Estimates from a network trained on simulations for known or invented materials (not calculations).

When the (3-2-12) surface plane of rhombohedral B6 Bi1 Mn6 O18 Y1 [R-3] is calculated with ML-DFT (r2SCAN), the surface energy is 0.79 J/m².
We ran ML-DFT (r2SCAN) on the (100) surface plane of orthorhombic N2 O3 Ti3 [Cmcm] and found that its surface energy is 1.03 J/m².
We ran ML-DFT (r2SCAN) on the (110) surface plane of cubic ordered RhIn0.5Al0.5 [Fm-3m] and found that its surface energy is 1.42 J/m².
We ran ML-DFT (r2SCAN) on the (11-22) surface of MgPtMoO6 [P312] and found that its surface energy is 1.01 J/m².
We ran ML-DFT (r2SCAN) on the (110) surface of Ca8HfSi7O24 [I4/m] and found that its surface energy is 1.29 J/m².
When the (102) surface plane of tetragonal Ag1 Ba1 Cd1 Cu1 Se4 [I-4] is calculated with ML-r2SCAN+rVV10, the surface energy is 0.50 J/m².
We ran ML-DFT (r2SCAN) on the (211) surface plane of monoclinic Mo2 Rh1 Ta3 W3 Zn3 [C2] and found that its surface energy is 2.80 J/m².
We ran ML-r2SCAN+U+rVV10 on the (310) surface of Co3V2O8 [Cmc21] and found that its surface energy is 1.09 J/m².
We ran ML-r2SCAN+rVV10 on the (001) surface plane of tetragonal Mg1 O6 Sn1 Sr1 Zr1 [P4/nmm] and found that its surface energy is 1.44 J/m².
When the (311) surface plane of cubic As1 Cu3 S4 [P-43m] is calculated with ML-DFT (r2SCAN), the surface energy is 0.32 J/m².
We ran ML-DFT (r2SCAN) on the (011) surface plane of triclinic Al6 Ni1 O12 Ti1 [P-1] and found that its surface energy is 1.68 J/m².
We ran ML-DFT (r2SCAN) on the (112) surface plane of tetragonal Fe1 Ir2 N1 [I-4m2] and found that its surface energy is 1.76 J/m².